Machine-learning estimates, not calculations

crystal, theory, remark, interfacial work of separation [J/m²]
Gd₂BiO₂(101)/Hf₂S(0001), estimated r²SCAN+rVV10, -, 2.92
I4/mmm Sr4As2O(110) on P-6m2 InSe(0001), estimated r²SCAN+rVV10, -, 0.45
Pm-3m PdCu3(111) on Fm-3m Ni(110), estimated r²SCAN+rVV10, -, 3.47
HfB₂(112̄0)/Yb(100), estimated r²SCAN+rVV10, -, 2.7
V(100)/LaGa₂(101̄2), estimated r²SCAN+rVV10, -, 3.5
YCu₅(0001)/SiO₂(101) (I4̄2d), estimated r²SCAN+rVV10, this method failed a lab check: work of separation, 2.55
Si(111)/Ag₂MoO₄(111), estimated r²SCAN+rVV10, -, 1.85
Cmcm NiB(010) on Pm-3m YPd3(111), estimated r²SCAN+rVV10, -, 2.87
TaN(101̄1) (P6̄m2)/Nb₄AlC₃(0001), estimated r²SCAN+rVV10, -, 4.64
Mg(0001)/WTe₂(001), estimated r²SCAN+rVV10, -, 0.48
ZnTe(100)/ZnGa₂Te₄(100), estimated r²SCAN+rVV10, -, 0.62
Pm-3m ScAl3(100) on Pm-3n Nb3Ge(100), estimated r²SCAN+rVV10, -, 3.55
AlN(101̄0)/TcP₃(100), estimated r²SCAN+rVV10, -, 2.32
Pm-3n Mo3Ge(110) on Pm-3m TbZn(100), estimated r²SCAN+rVV10, -, 3.75
CoSi(110)/SrCl₂(110), estimated r²SCAN+rVV10, this method failed a lab check: work of separation, 0.37
La(001)/BeO(101̄0) interface, estimated r²SCAN+rVV10, this method failed a lab check: a work of adhesion's change between two substrates, 0.66
P-62m Pt2Ge(11-21) on P-6m2 TaN(11-20), estimated r²SCAN+rVV10, -, 3.51
La₂BiO₂(101)/Sr₂SnS₄(010), estimated r²SCAN+rVV10, this method failed a lab check: work of separation, 1.09
NdZn(100)/CaMg₂As₂(0001), estimated r²SCAN+rVV10, this method failed a lab check: work of separation, 1.44
Pb(100)/Bi₂Se₃(0001), estimated r²SCAN+rVV10, this method failed a lab check: work of separation, 0.45
NdCd(111)/NaCl(100), estimated r²SCAN+rVV10, this method failed a lab check: work of separation, 0.43
FeB(210)/CoB(110), estimated r²SCAN+rVV10, -, 3.72
ZrMo₂(111)/Sc₂O₂S(0001), estimated r²SCAN+rVV10, this method failed a lab check: work of separation, 1.63
ZrGe₂(021)/TaB(001), estimated r²SCAN+rVV10, -, 3.19